However they are worded, all statements below give machine-learned estimates of the named method's results, not calculations or measurements. Some random noise has been added.

With exchange and correlation described by ML-estimated r²SCAN, the best-site segregation energy (interface minus semiconductor interior) for an interface between Y3Ge5 and Si(111) containing the Co_i defect (remark: an idealized interface) is -2.1 eV.
Q: What is the ML-estimated r²SCAN interface segregation energy (referenced to the dopant inside the semiconductor, negative if the best interface site attracts it) for interstitial Ta located at the Ge(111)/Yb boundary (remark: an idealized interface)? A: -2.02 eV.
The table lists the ML-estimated r²SCAN segregation energy per atom (most stable interface position minus a position inside the semiconductor) for an interface between a-Ga0.9Al0.1O1.5 and Si(100) containing Se occupying one Si site (remark: an idealized interface; a learned potential made the glass) as -1.3 eV.
The ML-estimated r2SCAN+rVV10 data give the work of separation (relaxed, with the impurity staying on whichever surface gives the lower energy) for ZrC(001) coated with In(101), with 1.4e15 F atoms per square centimetre at the boundary (remark: this method has passed no lab check, and failed one on pairs that react) as 1.5 J/m².
According to ML-estimated HSE, the binding energy (positive if they attract) (between neutral defects) for Nb on Ge's site next to interstitial Cr in zinc-blende SiGe (F-43m, an ordered alloy) equals 2.3 eV.
The ML-estimated HSE data give the E_bind (neutral pair from neutral constituents, energy released on pairing) for a tin dopant on a germanium site adjacent to an interstitial aluminum atom (Sn_Ge–Alᵢ) in zinc blende GeSi (F4̄3m, ordered arrangement of the alloy atoms) as 0.6 eV.
According to ML-estimated HSE, the pair binding energy (neutral pair from neutral constituents, energy cost of separating the pair) for the (Cu_Y–C_O) defect complex in cubic Y2O3 (Ia-3) equals 2.8 eV.
ML-estimated r²SCAN predicts the relaxed separation energy per unit area for the Na(110)/baddeleyite-type ZrO2(111) interface after the addition of 11.1 B atoms per square nanometre (remark: not checked against measurements) to be about 0.4 J/m².
The ML-estimated r²SCAN data give the dopant segregation energy for an interface between Hf5Si3 and Ge(110) containing an extra O atom between lattice sites (remark: an idealized interface) as -1.85 eV.
At the ML-estimated r²SCAN level, the segregation energy (dopant energy at the best interface site minus that inside the semiconductor) for an extra N atom between lattice sites placed at the TiSi-on-SiGe(100) interface (remark: an idealized interface) is about -2.18 eV.
The impurity-modified work of separation for a film of Au(111) on Mo-terminated Mo2B(001) with an amount of O equivalent to 0.47 ML at the interface (remark: this method has passed no lab check, and failed one on pairs that react), according to ML-estimated r2SCAN+rVV10, is 1.10 J/m².
Within the ML-estimated r²SCAN approximation, the relaxed separation energy per unit area for the Cu(111)/MoO2(-101) stack with 2.5 atoms of B per square nanometre between the layers (remark: not checked against measurements) takes the value 1.1 J/m².
For a system consisting of a vacancy decorated with four Se on adjacent substitutional sites in diamond cubic Si (Fd-3m) with one Co atom in an interstitial position attached, the ML-estimated HSE incremental binding energy (separate cluster and interstitial minus the combined complex, all neutral) is 0.8 eV.
